At the ML-HSE06 + SOC level, the Ga0.75In0.25As/Al0.9375In0.0625Sb interface (substrate: Ge(110)) (remark: this method failed a lab check) shows a valence band offset (In0.25Ga0.75As relative to In0.0625Al0.9375Sb) of -0.69 eV.

According to ML-r2SCAN, orthorhombic B2Ca4Hf2Ir3Rh6 [Pmm2] has a Drude plasma energy ħΩ_p of 3.74 eV.

According to ML-r2SCAN, amorphous B16La6Nb28P50 (remark: a learned potential made the glass) has an E_form of -0.54 eV atom⁻¹.

According to ML-HSE06, a neutral O vacancy in MgGeO3 [R-3] (O-rich) has a formation energy of 5.26 eV.

At the ML-r2SCAN+rVV10 with HSE06 band edges level, Fm-3m NbN(100) on Fm-3m CaF2(111) (remark: this method failed a lab check) shows an electron Schottky barrier of 2.16 eV.

According to ML-r2SCAN, amorphous As91Ta9 oxide (remark: a learned potential made the glass) has an E_form of -1.90 eV atom⁻¹.

At the ML-r2SCAN level, triclinic As4H10MgO16 [P-1] (300 K) shows a lattice thermal conductivity κ_pure of isotopically pure material of 1.89 W/(m·K).

At the ML-r2SCAN level, hexagonal Cu2Ni9Sc4Zn2 [P63mc] shows a formation energy per atom of -0.40 eV atom⁻¹.